formula & theory & VBO (SrIn2P2 − CdSe) [eV] \\
\hline
hexagonal SrIn2P2(0001)/cubic cadmium selenide (110) & ML-r²SCAN+rVV10 with HSE06 band edges & 1.2 \\